Estimated by a model fitted to DFT

P63/mmc Zn(10-10) on Fd-3m LaNi2(110) by estimated r2SCAN+rVV10 => work of separation 2.65 J/m^2
hexagonal Ti(101̄0)/MAX-phase Ti₂GaN(101̄0) by estimated r2SCAN+rVV10 => work of separation 3.19 J/m^2
TiAl3-type NbGa₃(101)/FeB-type ZrGe(001) by estimated r2SCAN+rVV10 => work of separation 2.44 J/m^2
fluorite-structured NiSi₂(111) with a Pt(001) overlayer by estimated r2SCAN+rVV10 (remark: this method has passed no lab check, and failed one on pairs that react) => work of separation 4.39 J/m^2
Mo-terminated A15-structured Mo₃Si(001) with a TiN(001) overlayer by estimated r2SCAN+rVV10 (remark: this method has passed no lab check, and failed one on pairs that react) => work of separation 2.37 J/m^2
hexagonal Ti₂GaC(0001)/hexagonal Hf₅Si₃(101̄0) by estimated r2SCAN+rVV10 => work of separation 4.27 J/m^2
P6/mmm TaB2(0001) on P63/mcm Zr5Al3C(0001) by estimated r2SCAN+rVV10 => work of separation 4.68 J/m^2
P21/m Nb2Se3(10-1) on Fm-3m Co(100) by estimated r2SCAN+rVV10 => work of separation 1.68 J/m^2
tetragonal AgGaS₂(101)/tetragonal BiOI(001) by estimated r2SCAN+rVV10 => work of separation 0.25 J/m^2
cubic CoSi₂(111)/monoclinic CoGe(100) by estimated r2SCAN+rVV10 => work of separation 2.67 J/m^2
bismite-structured Bi₂O₃(010) with a Co(0001) overlayer by estimated r2SCAN+rVV10 (remark: this method failed a lab check: a work of adhesion's change between two substrates) => work of separation 1.15 J/m^2
rhombohedral HgIn(101̄4)/hexagonal NbN(101̄0) by estimated r2SCAN+rVV10 => work of separation 1.05 J/m^2